Surrogate-model predictions

| Crystal | Functional | Remark | Work of separation [J/m2] |
|---|---|---|---|
| film of tetragonal MnPd(101) on chalcopyrite CaGeN₂(001) | ML-predicted r2SCAN+rVV10 | this method failed a lab check: work of separation | 2.4 |
| V(110)/delafossite-structured PdCoO₂(01−12) | ML-predicted r2SCAN+rVV10 | this method has passed no lab check, and failed one on pairs that react | 4.3 |
| F-43m BeS(111)A on Fm-3m CaF2(111) | ML-predicted r2SCAN+rVV10 | - | 0.8 |
| film of body-centered cubic Ta(110) on rhombohedral KSmS₂(0001) | ML-predicted r2SCAN+rVV10 | this method failed a lab check: work of separation | 0.3 |
| Pt(111)/Ta-terminated TaN(0001) (tungsten carbide type) | ML-predicted r2SCAN+rVV10 | this method has passed no lab check, and failed one on pairs that react | 6.4 |
| film of orthorhombic CrB(021) on orthorhombic Ca₂SnO₄(010) | ML-predicted r2SCAN+rVV10 | this method failed a lab check: work of separation | 3.7 |
| I41/amd YSi2(001) on Fm-3m CdF2(111) | ML-predicted r2SCAN+rVV10 | this method failed a lab check: work of separation | 0.7 |
| film of orthorhombic CuSe₂(101) on cubic Ir₃Ge₇(100) | ML-predicted r2SCAN+rVV10 | - | 1.1 |
| film of tetragonal TaAs(103) on wolframite-type InNbO₄(010) | ML-predicted r2SCAN+rVV10 | this method failed a lab check: work of separation | 0.9 |
| film of L12 ScRh₃(100) on hexagonal Zr(0001) | ML-predicted r2SCAN+rVV10 | - | 6 |
| P63/mmc Zr(10-10) on Pca21 ZrO2(100) | ML-predicted r2SCAN+rVV10 | this method failed a lab check: work of separation | 2.5 |
| Fm-3m TbTe(100) on P63/mmc Lu(10-10) | ML-predicted r2SCAN+rVV10 | - | 1.5 |
| film of trigonal MgO₂H₂(0001) on hexagonal GaN(0001)A | ML-predicted r2SCAN+rVV10 | - | 0.7 |
| film of monoclinic Nb₂Se(001) on CsCl-type VTc(100) | ML-predicted r2SCAN+rVV10 | - | 2.9 |
| film of β-Co(100) on monoclinic MoTe₂(001) | ML-predicted r2SCAN+rVV10 | - | 1.3 |
| Pm-3m HfIr3(111) on Pnnm FeP2(001) | ML-predicted r2SCAN+rVV10 | this method failed a lab check: work of separation | 4.5 |
| film of tetragonal MoB(001) on cubic BaNbO₃(100) | ML-predicted r2SCAN+rVV10 | - | 2.2 |
| film of cubic perovskite RbCaF₃(110) on SiC(110) (F-43m) | ML-predicted r2SCAN+rVV10 | - | 1.7 |
| film of cubic NiAl(110) on hexagonal V₂AlC(0001) | ML-predicted r2SCAN+rVV10 | - | 4.4 |
| P63/mmc Ti2AlC(0001) on Pm-3m LaPb3(111) | ML-predicted r2SCAN+rVV10 | - | 2.8 |
| film of tetragonal ScPO₄(100) on CrVO4-type InVO₄(010) | ML-predicted r2SCAN+rVV10 | - | 1.9 |
| film of cubic SiC₂N₄(110) on tetragonal Ba₂PbO₄(110) | ML-predicted r2SCAN+rVV10 | - | 0.4 |
| P6/mmm CoSn(0001) on P63/mmc Ru(10-10) | ML-predicted r2SCAN+rVV10 | - | 4.6 |
| film of face-centered cubic Rh(100) on hexagonal MoS₂(0001) | ML-predicted r2SCAN+rVV10 | this method failed a lab check: work of separation | 2 |
| film of hexagonal LiPd(0001) on orthorhombic AlGaN₂(110) [wurtzite (10-10)] | ML-predicted r2SCAN+rVV10 | this method failed a lab check: work of separation | 2 |
| film of trigonal Ti₃O(0001) on hexagonal SrAg₅(0001) | ML-predicted r2SCAN+rVV10 | - | 3.1 |
| film of orthorhombic BaAg₂(112) on tetragonal WSi₂(101) | ML-predicted r2SCAN+rVV10 | - | 2.1 |
| P-6m2 MoC(10-10) on Pm-3m BaMoO3(111) | ML-predicted r2SCAN+rVV10 | - | 3.9 |
| film of trigonal MgO₂H₂(0001) on tetragonal TmOI(001) | ML-predicted r2SCAN+rVV10 | - | 0.2 |
| film of orthorhombic SrSn(001) on hexagonal Mg(10-10) | ML-predicted r2SCAN+rVV10 | - | 1.1 |
| film of orthorhombic SiSe₂(110) on cubic GaP(110) | ML-predicted r2SCAN+rVV10 | - | 0.3 |
| film of cubic LaMg(110) on orthorhombic LaRhO₃(100) | ML-predicted r2SCAN+rVV10 | this method failed a lab check: work of separation | 4.5 |